Surrogate-model predictions

Within ML-r²SCAN+rVV10, P-6m2 LiPd(10-10) on Ibam Ba2ZnAs2(010) (remark: this method failed a lab check: work of separation) is found to have a work of separation of 1.46 J/m².
Within ML-r²SCAN+rVV10, the cubic TiIr₃ (110)/orthorhombic Cr₃C (011) interface is found to have a work of separation of 5.67 J/m².
Within ML-r²SCAN+rVV10, Sr(001) on LaAlO3(11−20) (rhombohedral perovskite structure) (remark: this method failed a lab check: a work of adhesion's change between two substrates) is found to have a work of separation of 0.92 J/m².
the TiN (001)/CaTiO₃ (001) (orthorhombic perovskite structure) interface was studied in ML-r²SCAN+rVV10 (remark: this method failed a lab check: a work of adhesion's change between two substrates), where its work of separation equals 1.35 J/m².
P63/mmc Cr2AlC(0001) on C2/c LiTa3O8(110) was studied in ML-r²SCAN+rVV10 (remark: this method failed a lab check: work of separation), where its work of separation equals 1.86 J/m².
Within ML-r²SCAN+rVV10, the orthorhombic AuSn₄ (010)/tetragonal CuPN₂ (101) interface (remark: this method failed a lab check: work of separation) is found to have a work of separation of 1.77 J/m².
Within ML-r²SCAN+rVV10, the tetragonal NbTe₄ (110)/rhombohedral LaCuO₃ (101̄4) interface is found to have a work of separation of 0.64 J/m².
Pm-3m NdHg(110) on P-3m1 CaCd2P2(0001) was studied in ML-r²SCAN+rVV10 (remark: this method failed a lab check: work of separation), where its work of separation equals 1.34 J/m².
the cubic Na₃OCl (110)/cubic C (110) interface was studied in ML-r²SCAN+rVV10, where its work of separation equals 0.71 J/m².
Within ML-r²SCAN+rVV10, the Ir (111)/Mg-terminated KMgF₃ (001) (cubic perovskite structure) interface (remark: this method failed a lab check: a work of adhesion's change between two substrates) is found to have a work of separation of 0.57 J/m².
Within ML-r²SCAN+rVV10, the cubic Al (110)/cubic ErSb (100) interface is found to have a work of separation of 1.05 J/m².
the cubic PdAs₂ (111)/trigonal Sc₂C (0001) interface was studied in ML-r²SCAN+rVV10, where its work of separation equals 3.24 J/m².
the hexagonal Y₅Si₃ (101̄0)/cubic LiGa (110) interface was studied in ML-r²SCAN+rVV10, where its work of separation equals 1.86 J/m².
the tetragonal PdS (101)/cubic RbCl (110) interface was studied in ML-r²SCAN+rVV10, where its work of separation equals 0.68 J/m².
Within ML-r²SCAN+rVV10, the monoclinic Cu₆Sn₅ (110)/hexagonal MoP (0001) interface is found to have a work of separation of 3.48 J/m².
the rhombohedral Ti₅Al₂C₃ (0001)/cubic Li₂Te (111) interface was studied in ML-r²SCAN+rVV10 (remark: this method failed a lab check: work of separation), where its work of separation equals 1.17 J/m².
the cubic InAs (110)/rhombohedral CuInO₂ (011̄2) interface was studied in ML-r²SCAN+rVV10, where its work of separation equals 1.05 J/m².
P63/mmc Cd(0001) on F-43m BeS(111)B was studied in ML-r²SCAN+rVV10 (remark: this method failed a lab check: work of separation), where its work of separation equals 0.63 J/m².
Within ML-r²SCAN+rVV10, the hexagonal WC (112̄0)/tetragonal Mo₂B (101) interface is found to have a work of separation of 5.25 J/m².
P42/mnm MoO2(001) on Pa-3 MgTe2(100) was studied in ML-r²SCAN+rVV10 (remark: this method failed a lab check: work of separation), where its work of separation equals 0.8 J/m².
Within ML-r²SCAN+rVV10, the orthorhombic NiB (111)/rhombohedral Y₂C (101̄4) interface is found to have a work of separation of 3.33 J/m².
Within ML-r²SCAN+rVV10, the cubic Si (111)/rhombohedral KLaS₂ (101̄1) interface is found to have a work of separation of 1.19 J/m².
the rhombohedral Bi₂Te₃ (0001)/cubic SrMnO₃ (100) interface was studied in ML-r²SCAN+rVV10, where its work of separation equals 0.64 J/m².
the hexagonal Ti₂GaC (0001)/cubic TaIr₃ (111) interface was studied in ML-r²SCAN+rVV10, where its work of separation equals 5.46 J/m².